Co₂NiPt (space group P4₂/mmc, no. 131) by ML-r2SCAN => estimated E_gap 0.00 eV
ErCuS₂ (space group Pnma, no. 62), Co incorporated on the Cu sublattice by ML-HSE06 (remark: further charges may be stable; 4f levels left out) => acceptor ionization energy (0/-) 2.54 eV
(1 1 8)-oriented Sr₂IrO₄ surface (space group I4/mmm, no. 139) by ML-r2SCAN => E_surf 1.17 J/m^2
(1 0 0)-oriented NiWSiO₆ surface (space group I4₁/amd, no. 141), from the bulk band edges by ML-HSE06 => IP 8.90 eV